Estimated by a model fitted to DFT

compound	method	remark	work of separation per unit area [J m⁻²]
ThRh3 (110)/ZnSe (100)	surrogate r2SCAN+rVV10	this method failed a lab check: work of separation	2.1